# Estimates from a network trained on simulations for possibly hypothetical materials (not calculations)

Within ML-HSE06, a bromine atom occupying a selenium lattice site in monoclinic zirconium triselenide in P2₁/m, no. 11 (remark: further charges may be stable) is found to have a (0/-) level relative to the valence band maximum of 1.10 eV.

Yb3Ge5 on Si(110), with segregated Se was studied in ML-r²SCAN, where its interfacial energy equals 0.28 J m-2.

PaP in P2/m was studied in ML-GGA-PBEsol, where its electron-phonon resistivity at 300 K equals 18.1 μΩ·cm.

fcc Au (111) grown on tetragonal SnO₂ (101) was studied in ML-r2SCAN+rVV10 (remark: this method failed a lab check), where its work of separation equals 1.13 J m-2.

tetragonal VNi₉Al₂ in P4/mmm, no. 123 was studied in ML-r²SCAN, where its incompressibility equals 216 GPa.

Zn4CrSn3P16O48 in P1 was studied in ML-r²SCAN, where its optical dielectric constant equals 2.81.

Within ML-r2SCAN+rVV10 with HSE06 band edges, CuAu(101) on Sc2O3(110) (bixbyite structure) is found to have a ΦBn of 2.69 eV.

Within ML-HSE06+SOC, Si0.96875Ge0.03125/Si0.84375Ge0.15625 on Ge(001) (remark: this method failed a lab check) is found to have a conduction-band edge of Si₀.₈₄₃₇₅Ge₀.₁₅₆₂₅ above that of Si₀.₉₆₈₇₅Ge₀.₀₃₁₂₅ of 0.10 eV.